Neural-network predictions (not calculations):

B₆As(101̄1) with a TaN(101̄0) [P6̄2m] overlayer by ML-r2SCAN+rVV10 (remark: this method failed a lab check) -> W_sep 3.7 J m⁻²
tetragonal Ga₂In₄Se₁₂Zn₃ (I4̄, #82), interstitial selenium (Seᵢ) diffusion, path: the easiest by ML-HSE06 on a learned potential's paths -> activation energy for migration 0.5 eV
trigonal As₁₂Ga₁₁Tl (P3m1, #156) by ML-HSE06 hybrid DFT -> predicted bandgap 0.9 eV
CuMo(PO4)2 (P21) by ML-HSE06 hybrid DFT -> ε∞ 3.4
triclinic ordered SrHf₀.₇₅Ti₀.₂₅O₃ (P1̄, #2) by ML-r2SCAN meta-GGA -> hole effective mass 3 m₀
YNb4Al2W5 (P-4), (001) surface by ML-r2SCAN meta-GGA -> work function Φ 3.6 eV
crystalline Ru₃Nb/ZrO₂ stack by ML-r2SCAN meta-GGA (remark: a learned potential made the glass) -> unrelaxed work of separation 2.8 J m⁻²
ZnBeSe2 (I-42d), (102) surface by ML-r2SCAN+rVV10 -> ionization potential (IP) 6.1 eV
tetragonal CuIn₂LiS₄ (I4̄2m, #121), at 300 K by ML-r2SCAN meta-GGA -> lattice thermal conductivity κl in the absence of isotopic disorder 9 W/m-K
monoclinic LiO₈ (P2/m, #10) by ML-r2SCAN+rVV10 -> E_form -0.4 eV atom⁻¹
cubic W (Im3̄m, #229), dilute Mg impurity by ML-r2SCAN meta-GGA -> dissolution energy from the elemental solute 1.3 eV
rhombohedral Ca₃O₆W (R3̄, #148), fluorine substitutional on oxygen (FO) by ML-HSE06 hybrid DFT (remark: further charges may be stable) -> donor level (0/+) above Ev 3.9 eV